These calculated values have been blurred a little, so none is exact.

Approximate PBE0 puts the binding energy (positive if they attract) (S_O(+4) + v_Ga(+1) → S_O–v_Ga(+5)) for the (S_O + V_Ga) complex in β-Ga2O3 (C2/m) (remark: S_O–v_Ga(+5) may not be converged; S_O–v_Ga can rearrange into a lower defect; S_O(+4) may not be converged; the host may rearrange around S_O(+4); v_Ga(+1) can rearrange into a lower defect; the host may rearrange around v_Ga(+1); v_Ga can rearrange into a lower defect) at 6.97 eV.
For interstitial Ca (Ca_i) diffusion in bixbyite O3Sc2 (q=+2), the approximate DFT (r2SCAN) migration barrier (in all three dimensions) is about 2.3 eV.
The approximate DFT (r2SCAN) result for the lowest energy found relative to the nearest pair (charge 0, 3.43 Å apart) of the (Cl_O + Zn_Al) complex in α-Al2O3 is about 0.6 eV.
Next is Pnma YF3(010) on I-42d CuGaSe2(110), where approximate r²SCAN+rVV10 with HSE06 band edges puts the conduction offset (film less substrate) at about 3.30 eV.
The approximate DFT (r2SCAN) functional places the segregation energy (from the interior of Si0.75Ge0.25) for B in place of Ge or Si at the interface of Si0.75Ge0.25 on Si(001) (0.84×10¹⁴ per cm²) (remark: the alloy is an ordered stand-in) at 0.02 eV.
For a system consisting of In0.1875Ga0.8125As0.6875Sb0.3125/AlAs1−xSbx (x = 0.375) on a (001) AlAs0.625Sb0.375 substrate, the approximate HSE06 + SOC hole barrier from the first layer into the second is about 0.5 eV.
In approximate hybrid DFT (HSE06), the segregation energy (from the interior of Ge) associated with Bi replacing Ge or Si at the interface between Ge and the Si(110) substrate (areal density 1.59 × 10¹⁴ cm⁻²) is 0.03 eV.
Next is the (B_Al + Ca_Al) complex in AlN, where approximate hybrid DFT (HSE06) puts the binding energy (positive if they attract) (between neutral defects) at 1.4 eV.
If approximate DFT (r2SCAN) is used for Zn in hcp Co at 400 K, the resulting segregation energy at the deepest site is -0.37 eV.
The table lists the approximate DFT (r2SCAN) partition energy (inside In0.25Ga0.75N less inside GaN) for tin substituted for gallium or indium at the interface between In0.25Ga0.75N and the GaN(0001) substrate (areal density 2.85 × 10¹⁴ cm⁻²) as about -0.25 eV.
For the GaP/Si(001) heterojunction with S replacing an interfacial Si atom (areal density 1.69 × 10¹⁴ cm⁻²), we find the approximate hybrid DFT (HSE06) segregation energy (from the interior of Si) to be about -0.39 eV.
The approximate hybrid DFT (HSE06) functional places the migration barrier (in all three dimensions) for interstitial Cu (Cu_i) diffusion in garnet Al5O12Y3 (q=+1) at about 0.2 eV.
The predicted electron barrier for MoSi2 on top of GaAs (100) (remark: this method failed a lab check: a barrier's change between two contacts on one III–V crystal; this method failed a lab check: a barrier's change between two nitrides or other such compounds on Si or Ge), using approximate r²SCAN with HSE06 band edges, is 1.40 eV.
The approximate r²SCAN+rVV10 with HSE06 band edges value of the valence offset (film less substrate) for the cubic GaAs (110)/tetragonal AgIn5Se8 (001) heterojunction is about 0.64 eV.
Using approximate r²SCAN+rVV10 with HSE06 band edges, we find that the electron barrier from the lower sheet into the upper for 1L-MoxW1−xSe2 (x = 0.5)/1L-HfS2 is about 0.92 eV.
For the (O_N + V_B) complex in c-BN, we find the approximate hybrid DFT (HSE06) binding energy (positive if they attract) (Fermi level at mid-gap) to be 3.34 eV.
In the approximate HSE06 + SOC description of GaSb/InxAl1−xAs (x = 0.9375) on a (001) GaSb substrate, the hole barrier from the first layer into the second is 0.69 eV.
